Surrogate-model predictions

[estimated HSE06] diamond cubic Si [Fd-3m], one Pd atom in place of a host Si atom directly beside substitutional As on the Si site (remark: shallow levels aren't counted): transition level above valence band (0/-1) = 1.02 eV
[surrogate HSE06] m-ZrO2, Al_Zr-In_Zr pair (remark: shallow levels aren't counted): +1/0 ionization level above the VBM = 0.47 eV
[ML-predicted HSE06] orthorhombic Si2N2O, substitutional S on the N site in the first coordination shell of the Si monovacancy (remark: shallow levels aren't counted): transition level above valence band (-2/-3) = 4.3 eV
[estimated HSE06] wurtzite BeO, H at an interstitial site directly beside the Cr_i defect (remark: shallow levels aren't counted): -1/-3 ionization level above the VBM = 9.12 eV
[ML-HSE06] wurtzite AlN [P63mc], silver on the aluminum site next to a nitrogen atom occupying an aluminum site (remark: shallow levels aren't counted): transition level above valence band (-1/-2) = 3.31 eV
[ML-predicted HSE06] beta-Si3N4 [P63/m], Ta at a site normally held by Si in the first coordination shell of one Be atom in an interstitial position (remark: shallow levels aren't counted): transition level above valence band (-2/-3) = 5.54 eV
[surrogate HSE06] α-Al2O3, complex of substitutional nickel on the aluminum sublattice and a Ta_Al substitution (remark: shallow levels aren't counted): energy of the +1/0 transition above the valence band top = 5.04 eV
[ML-predicted HSE06] cubic Y2O3 [Ia-3], vacancy of O next to interstitial Mn (remark: shallow levels aren't counted): location of ε(-1/-2) above the valence band edge = 5.57 eV
[surrogate HSE06] wurtzite GaN, Ba_Ga-Ti_Ga complex (remark: shallow levels aren't counted): ε(+1/0) above the valence band maximum = 0.65 eV
[surrogate HSE06] InGaZnO4 [P2/m], Zn occupying one Ga site in the first coordination shell of one As atom in place of a host Zn atom, an ordered alloy (remark: shallow levels aren't counted): transition level for +2/+1 relative to the VBM = 2.04 eV
[surrogate HSE06] α-quartz SiO2 [P3221], C on O's site next to interstitial Si (remark: shallow levels aren't counted): transition level for +3/+2 relative to the VBM = 0.16 eV
[surrogate HSE06] cubic GaSb, S_Sb substitutional defect with one C atom in place of a host Ga atom as its nearest neighbour (remark: shallow levels aren't counted): transition level above valence band (+2/0) = 0.1 eV
[ML-estimated HSE06] hafnon, HfSiO4, barium replacing a silicon atom next to magnesium at a hafnium site (remark: shallow levels aren't counted): transition level above valence band (-1/-2) = 1.83 eV
[ML-HSE06] tetragonal SrTiO3 [I4/mcm], Nb on the Ti sublattice directly beside the N interstitial (remark: shallow levels aren't counted): E(+2/+1) − E_VBM = 1.85 eV
[ML-predicted HSE06] hexagonal La2O3, As_O-Sn_La pair (remark: shallow levels aren't counted): transition level above valence band (+2/0) = 2.36 eV
[ML-estimated HSE06] rhombohedral LaAlO3 [R-3c], P on Al's site next to a vacancy of Al (remark: shallow levels aren't counted): (-1/-3) level measured from the valence band maximum = 4.84 eV
[ML-predicted HSE06] CuAu-I ordered InGaAs2 [P-4m2], Cl on As's site next to Ge on In's site, an ordered alloy (remark: shallow levels aren't counted): +2/+1 ionization level above the VBM = 0.07 eV
[ML-predicted HSE06] β-Ga2O3, La on Ga's site next to interstitial H (remark: shallow levels aren't counted): +2/+1 level relative to the VBM = 0.3 eV
[estimated HSE06] C-type Sc2O3, Mo-on-Sc substitution adjacent to the Cl interstitial (remark: shallow levels aren't counted): +4/+3 level, VBM-referenced = 1.34 eV
[estimated HSE06] monoclinic HfO2, Cu replacing a Hf atom beside Ca substituting for Hf (remark: shallow levels aren't counted): thermodynamic -3/-4 level above the valence band = 2.62 eV
[ML-estimated HSE06] 2H-MoS2 [P63/mmc], complex of the V_S defect and a single B atom replacing Mo at nearest-neighbour separation (remark: shallow levels aren't counted): location of ε(-2/-3) above the valence band edge = 1.44 eV
[estimated HSE06] 4H-SiC, 1NN complex of the Al_Si substitutional defect with substitutional I on the Si site (remark: shallow levels aren't counted): thermodynamic +1/0 level above the valence band = 1.67 eV
[surrogate HSE06] cubic diamond (C), substitutional O on the C site and Bi on the C sublattice on neighbouring sites (remark: shallow levels aren't counted): transition level for +1/0 relative to the VBM = 2.57 eV
[ML-predicted HSE06] HfZrO4 [Pc], Hf on Zr's site next to interstitial O, an ordered alloy (remark: shallow levels aren't counted): ε(-2/-4) referenced to the valence band edge = 5.41 eV